Machine-learning estimates, not calculations

{"compound": "tetragonal AgAlSe2(101)/orthorhombic SiSe2(010) junction", "method": "ML-r²SCAN+rVV10", "work of separation [J/m²]": 0.3}
{"compound": "monoclinic NbTe2(20-1)/rhombohedral ZnPtF6(01-12) junction", "method": "ML-r²SCAN+rVV10", "remark": "this method failed a lab check: work of separation", "work of separation [J/m²]": 0.4}
{"compound": "cubic TaN(100)/defect chalcopyrite ZnIn2Te4(001) junction", "method": "ML-r²SCAN+rVV10", "remark": "this method failed a lab check: work of separation", "work of separation [J/m²]": 1.3}
{"compound": "Fe(110) on V-ended SrVO3(001) (cubic perovskite structure)", "method": "ML-r²SCAN+rVV10", "remark": "this method has passed no lab check, and failed one on pairs that react", "work of separation [J/m²]": 2.4}
{"compound": "cubic FeCo(110)/cubic TiC(100) junction", "method": "ML-r²SCAN+rVV10", "work of separation [J/m²]": 3.4}
{"compound": "interface between W(110) and Na2O(110)", "method": "ML-r²SCAN+rVV10", "remark": "this method failed a lab check: a work of adhesion's change between two substrates", "work of separation [J/m²]": 1.6}
{"compound": "I4/mcm Hf2Ge(101) on C2/m CuAl(10-1)", "method": "ML-r²SCAN+rVV10", "work of separation [J/m²]": 3.1}
{"compound": "hexagonal InN(0001)A/rhombohedral RbYS2(0001) junction", "method": "ML-r²SCAN+rVV10", "work of separation [J/m²]": 0.3}
{"compound": "hexagonal Ti2InN(0001)/orthorhombic Bi2SiO5(100) junction", "method": "ML-r²SCAN+rVV10", "remark": "this method failed a lab check: work of separation", "work of separation [J/m²]": 5.1}
{"compound": "orthorhombic BaPd(010)/MAX-phase Ti2GaN(10-11) junction", "method": "ML-r²SCAN+rVV10", "work of separation [J/m²]": 1.3}
{"compound": "Fm-3m Ni(100) on Fdd2 Ag2O3(010)", "method": "ML-r²SCAN+rVV10", "remark": "this method failed a lab check: work of separation", "work of separation [J/m²]": 5.4}
{"compound": "L12 NbIr3(100)/L12 ScRh3(111) junction", "method": "ML-r²SCAN+rVV10", "work of separation [J/m²]": 5.2}